ML-r2SCAN+rVV10 predicts that Hf8CdCuTe12 (space group I4mm) has an interband ε2 (0.5 eV) of 24.4.
ML-r2SCAN+U gives Mn2V2O7 (space group C2/m) a distance to the next valence band of its spin of 0.181 eV.